Predictions of a model fitted to DFT.

Calculations on NaTlRe2O8 in P2_1, No. 4 with ML-r2SCAN yield a static εr of 7.6.
Calculations on the junction between In0.9375Ga0.0625As0.5625Sb0.4375 and ZnTe, pseudomorphic on GaSb(001) with ML-HSE06 + SOC (remark: this method failed a lab check) yield a CBO (second layer relative to the first layer) of 1.32 eV.
Calculations on monolayer BiOI on Sn(100) with ML-r2SCAN+rVV10 yield a rigid work of separation of 0.30 J/m².
Calculations on Ga4SnSb2Te in P-4m2 with ML-r2SCAN+rVV10 yield a shear modulus of 31.2 GPa.
With ML-r2SCAN+rVV10 with HSE06 band edges, we obtain for Cmcm ZrSi(001) on Pmc21 AlGaN2(010) [wurtzite (10-10)] (remark: this method failed a lab check) an electron injection barrier of 1.71 eV.
Calculations on Lu2In2SnGeTe10 in Imm2 with ML-r2SCAN and r2SCAN+rVV10 yield a static εr of 15.2.
With ML-r2SCAN, we obtain for a MoPd electrode on ZrO2 (remark: a learned potential made the glass) an unrelaxed work of adhesion of 1.84 J/m².
With ML-r2SCAN+rVV10, we obtain for C11H9F3RuSe in P-1 a hole mass of 15.2 m_e.